Provenance: each value below was estimated by a machine-learned model emulating the named method, and none was calculated or measured. Some random noise has been added.

Applied to Au(001) on NiGe(011) (MnP structure) with C at a coverage of 1/4 ML where the two meet (remark: not checked against measurements), estimated r2SCAN gives the relaxed separation work as about 1.8 J/m2.
For the Ta(110)-on-ZrN(001) (rock salt structure) interface carrying 8.6 atoms of S per square nanometre (remark: this method has passed no lab check, and failed one on pairs that react), we find the estimated r2SCAN+rVV10 relaxed work of separation to be 1.9 J/m2.
In this work, the film-substrate work of separation (including relaxation, with the impurity remaining on the surface where it is more stable) for TiN(001) on NiSi2(110) (fluorite structure) with 6.1 N atoms per square nanometre between them (remark: not checked against measurements) at the estimated r2SCAN level is 1.0 J/m².
System: Tl(0001) on MgB2(10-11) (aluminium diboride structure) with 8.7e14 atoms/cm² of Si where the two meet (remark: not checked against measurements); functional: estimated r2SCAN; separation energy per unit area (after relaxation, impurity kept on the side that minimizes the energy): 0.8 J/m2.
The table lists the estimated r2SCAN impurity-modified work of separation for the Pt(111)/monoclinic tungsten trioxide-type WO3(001) interface after the addition of Cl at an areal density of 6.5 nm^-2 (remark: not checked against measurements) as 0.2 J/m2.
According to estimated r2SCAN+rVV10, the work of separation after relaxation for SrO(110) (rock salt structure) covered first with 4.5e14 Mn atoms per square centimetre and then with Ru(0001) (remark: this method failed a lab check: a work of adhesion's change between two substrates) equals 2.89 J/m2.
Turning to an interface holding N at a coverage of 0.83 ML between Re(0001) and tungsten carbide-type MoC(10-10) (remark: this method has passed no lab check, and failed one on pairs that react), the estimated r2SCAN+rVV10 work of adhesion (energy per area to part the interface into relaxed surfaces, leaving the impurity where the energy is lower) amounts to 2.6 J/m2.
Going by estimated r2SCAN+rVV10, the separation energy per unit area (after relaxation, impurity kept on the side that minimizes the energy) for CuAu(101) deposited over O at 10.5 atoms per nm² on Hf-ended HfB2(0001) (aluminium diboride structure) (remark: this method has passed no lab check, and failed one on pairs that react) should be 0.5 J/m².
The value we adopt for the estimated r2SCAN+rVV10 impurity-modified work of separation of the interface between Zn(0001) and Ti-ended Ti5Si3(10-11) (Mn5Si3 structure) containing 1.4e15 atoms/cm² of N (remark: this method has passed no lab check, and failed one on pairs that react) is 0.7 J/m2.
In the case of Pd(111) deposited over N at a coverage of 0.85 ML on wurtzite-type ZnO(11-20) (remark: this method failed a lab check: a work of adhesion's change between two substrates), the relaxed separation work (lower of the values for leaving the impurity on the film or on the substrate) from estimated r2SCAN+rVV10 is 0.3 J/m².
